# Learned estimates of DFT results for real and hypothetical materials (not calculations)

[ML-r2SCAN+rVV10] P-3m1 Ag2F (01-11)/Fm-3m ZrN (100) (remark: this method failed a lab check): work of separation = 2.40 J/m²
[ML-r2SCAN+rVV10] Fm-3m ScS (100)/P-43m Cu3VS4 (100) (remark: this method failed a lab check): work of separation = 1.06 J/m²
[ML-r2SCAN+rVV10] I4_1/amd Sn (110)/P6/mmm SrPd5 (0001) (remark: this method failed a lab check): work of separation = 3.19 J/m²
[ML-r2SCAN+rVV10] C2/c Pd5B2 (11-1)/P-3m1 MgO2H2 (0001) (remark: this method failed a lab check): work of separation = 0.58 J/m²
[ML-r2SCAN+rVV10] Im-3m Li(111) on R-3m NaHF2(01-12), fit 2 (remark: this method failed a lab check): work of separation = 0.37 J/m²
[ML-r2SCAN+rVV10] F-43m ZnTe (100)/Fm-3m CrN (100) (remark: this method failed a lab check): work of separation = 0.85 J/m²
[ML-r2SCAN+rVV10] Fm-3m HfO2 (111)/Cm AlGa3N4 (010) [wurtzite (11-20)] (remark: this method failed a lab check): work of separation = 1.80 J/m²
[ML-r2SCAN+rVV10] Pnma PtSi (100)/I4/mmm TaNi2 (001) (remark: this method failed a lab check): work of separation = 4.09 J/m²
[ML-r2SCAN+rVV10] Pm-3m CsBr (110)/I4/mmm TiAl3 (001) (remark: this method failed a lab check): work of separation = 0.48 J/m²
[ML-r2SCAN+rVV10] R-3m CuCrO2(1-102) on P42/nmc ZrO2(100) (remark: this method failed a lab check): work of separation = 1.47 J/m²
[ML-r2SCAN+rVV10] Pnma PdSi(011) on R-3m RbLaS2(10-14) (remark: this method failed a lab check): work of separation = 0.85 J/m²
[ML-r2SCAN+rVV10] R3c BiAlO3 (11-20)/F-43m ZrCoBi (110) (remark: this method failed a lab check): work of separation = 2.56 J/m²
[ML-r2SCAN+rVV10] Pnma PdGe (011)/Pm-3m VRh3 (111) (remark: this method failed a lab check): work of separation = 3.19 J/m²
[ML-r2SCAN+rVV10] P63/mmc Zr3Al3C5(0001) on C2/m As2Te3(001) (remark: this method failed a lab check): work of separation = 1.89 J/m²
[ML-r2SCAN+rVV10] Fm-3m Ni (110)/Fd-3m C (110), fit 2 (remark: this method failed a lab check): work of separation = 4.85 J/m²
[ML-r2SCAN+rVV10] P4/nmm ZrSiSe (001)/P6_3/mmc Ru (10-11), fit 2 (remark: this method failed a lab check): work of separation = 2.09 J/m²
[ML-r2SCAN+rVV10] P-3m1 SrMg2Sb2(0001) on I41/amd NbBO4(100) (remark: this method failed a lab check): work of separation = 0.83 J/m²
[ML-r2SCAN+rVV10] P6_3/mmc Ru (0001)/R-3m Ba3V2O8 (0001) (remark: this method failed a lab check): work of separation = 0.66 J/m²
[ML-r2SCAN+rVV10] Fm-3m LiF (100)/P2_1/c HfO2 (10-1) (remark: this method failed a lab check): work of separation = 0.83 J/m²
[ML-r2SCAN+rVV10] I-42d ZnGeP2(110) on Pnma LaGaO3(001), fit 4 (remark: this method failed a lab check): work of separation = 1.53 J/m²
[ML-r2SCAN+rVV10] Pbca ZnSb (010)/F-43m AlSb (110) (remark: this method failed a lab check): work of separation = 0.88 J/m²
[ML-r2SCAN+rVV10] P-3m1 La2O3 (0001)/Fm-3m PbS (100), fit 2 (remark: this method failed a lab check): work of separation = 0.58 J/m²
[ML-r2SCAN+rVV10] Fm-3m ScN (100)/I4_1/a ZrGeO4 (001) (remark: this method failed a lab check): work of separation = 1.17 J/m²
[ML-r2SCAN+rVV10] I4/mcm W5Si3 (110)/P-3m1 TiS2 (0001) (remark: this method failed a lab check): work of separation = 1.80 J/m²